crystal, space group, method, shear modulus μ [GPa]
LiTaF6, R-3, ML-r²SCAN+D4, 18
NaCd, Fd-3m, ML-r2SCAN meta-GGA, 11
Mg6VZn3P2Rh12, Im-3, ML-r2SCAN meta-GGA, 77
Pr2MgMoO6, P2_1/c, ML-r2SCAN meta-GGA, 73